# Approximate values from a learned model for possibly hypothetical materials

[ML-r2SCAN meta-GGA] hexagonal LaPd₂Cu₃ in P6/mmm, (10-10) surface plane: tensile surface stress averaged over directions = 1.21 N/m
[ML-r2SCAN meta-GGA] tetragonal HoPd₂Si₂ in I4/mmm, (001) surface plane: tensile surface stress averaged over directions = 0.81 N/m
[ML-r2SCAN meta-GGA] Ba3SrTi4O12 in I4mm, (110) surface: tensile surface stress averaged over directions = -0.39 N/m
[ML-r2SCAN meta-GGA] orthorhombic BaCaAl₄Cu₅Ni₂ in Cmcm, (110) surface plane: tensile surface stress averaged over directions = 0.83 N/m